Approximate values from a learned model for possibly hypothetical materials (not calculations):

Sc₃Al₂Ag₂GeMo (Amm2) | ML-r2SCAN meta-GGA | reflectivity at 550 nm 51 %
TaPtAg2 (P63/mmc) | ML-r2SCAN meta-GGA | reflectivity at 550 nm 52 %
Pd₃AgLa₂ (Imm2) | ML-r2SCAN meta-GGA | reflectivity at 550 nm 45 %
Zn₅Pt₂Y (Immm) | ML-r2SCAN meta-GGA | reflectivity at 550 nm 69 %
Zn₃AuBa (P-3m1) | ML-r2SCAN meta-GGA | reflectivity at 550 nm 63 %
SeCuGa₅ (P4/mmm) | ML-r2SCAN meta-GGA | reflectivity at 550 nm 76 %
AgIn₅Zr₆ (Cmmm) | ML-r2SCAN meta-GGA | reflectivity at 550 nm 46 %
AlAg₂GaMg₄ (R-3m) | ML-r2SCAN meta-GGA | reflectivity at 550 nm 80 %
Bi₃AgMg (Pmn2₁) | ML-r²SCAN+rVV10 | reflectivity at 550 nm 64 %
Rh₂Mg₅Zn (Immm) | ML-r2SCAN meta-GGA | reflectivity at 550 nm 56 %
Sc4Pt2AuZn (R-3m) | ML-r2SCAN meta-GGA | reflectivity at 550 nm 35 %
Ni₆Hf₃CaSb₂ (I4/mmm) | ML-r²SCAN+rVV10 | reflectivity at 550 nm 46 %
Ru₇PdNi₁₄Sc₂₁Ca₂ (P1) | ML-r2SCAN meta-GGA | reflectivity at 550 nm 46 %
Au₂₀BiMn₁₂Li₃ (P6₃mc) | ML-r2SCAN meta-GGA | reflectivity at 550 nm 58 %
PtMgCa₄ (F-43m) | ML-r2SCAN meta-GGA | reflectivity at 550 nm 67 %
LuBGe (Cmcm) | ML-r2SCAN meta-GGA | reflectivity at 550 nm 49 %
La₂AsTe (P6₃/mmc) | ML-r²SCAN+rVV10 | reflectivity at 550 nm 28 %
Cd₂Sr (Imma) | ML-r2SCAN meta-GGA | reflectivity at 550 nm 67 %
MgY₃Pb₃S₈ (R-3m) | ML-r²SCAN+rVV10 | reflectivity at 550 nm 26 %
Ni₉MgSb₂ (P4/mmm) | ML-r2SCAN meta-GGA | reflectivity at 550 nm 63 %
SrCu4Sn2 (Cmmm) | ML-r2SCAN meta-GGA | reflectivity at 550 nm 53 %
CuTc₂Sc₂ (P4/mbm) | ML-r2SCAN meta-GGA | reflectivity at 550 nm 58 %
Cu₂In₉La₃Ba₄Si₆ (Cmcm) | ML-r2SCAN meta-GGA | reflectivity at 550 nm 54 %
Sc₇N₅ (C2/m) | ML-r2SCAN meta-GGA | reflectivity at 550 nm 28 %